crystal	symmetry	theory	average interband contribution to Im(ε) in the 800–2500 nm range
AgLuGe	P-62m, No. 189	ML-r2SCAN	18.9
Hf3Cu2Ga	P4/mmm	ML-r2SCAN	37.4
Ca2Pt4Ga3Al	P-4m2	ML-r2SCAN	48.6
SnRu2Sc	Fm-3m, No. 225	ML-r2SCAN	11.4
Ru4Cu8Fe3Li	P3m1, No. 156	ML-r2SCAN	54.4
NiCa6Sr2	Fm-3m, No. 225	ML-r2SCAN	27.1
Ti3Sr2Ca4	C2/m, No. 12	ML-r2SCAN	33.0
NiV12Si3	Pmmm, No. 47	ML-r2SCAN	62.6
Na2F	P-3m1, No. 164	ML-r2SCAN	0.1
Sm2Ta2AlC3	P63/mmc	ML-r2SCAN	26.0
Zn2Rh4Y2B	I4/mmm, No. 139	ML-r2SCAN	26.3
Ti3SbAl2	P4/mmm, No. 123	ML-r2SCAN	30.4
Bi35Ni6Se18S6	P-62m, No. 189	ML-r2SCAN	19.9
MgCu2IO6	Fm-3m, No. 225	ML-r2SCAN	1.8
ZrPd2Tm	Fm-3m, No. 225	ML-r2SCAN	23.8
InMn2	P-3m1, No. 164	ML-r2SCAN	30.0
Sr2GePt2	C2/m, No. 12	ML-r2SCAN	23.9
UAuSe3	Pnma, No. 62	ML-r2SCAN	8.4
GeO	P42/mmc	ML-r2SCAN	3.0
Al2Pd4ZrY	P-6m2, No. 187	ML-r2SCAN	27.3
Mo6Nb5Ca	Immm, No. 71	ML-r2SCAN	56.1
AlNiCoNb	Ibca, No. 73	ML-r2SCAN	30.7
CuFe15Al9Sc12Hf3	P-1, No. 2	ML-r2SCAN	40.1
Rh5Sn4V4Hf	I4/mcm, No. 140	ML-r2SCAN	34.8
Sr2Pd6PtAs	R-3m	ML-r2SCAN	29.1
Ta3HfN4	Pm-3m, No. 221	ML-r2SCAN	25.8
InCu4Y2Ge3	P-4m2, No. 115	ML-r2SCAN	25.4
Al9Zn2Ba	P6/mmm, No. 191	ML-r2SCAN	71.2
Nb3C	P-6m2, No. 187	ML-r2SCAN	45.7
GaPt6Cr	P4/mmm, No. 123	ML-r2SCAN	43.4
PtRh2Al	Cmmm, No. 65	ML-r2SCAN	46.9
Sc3PS2	C2/c, No. 15	ML-r2SCAN+rVV10	6.0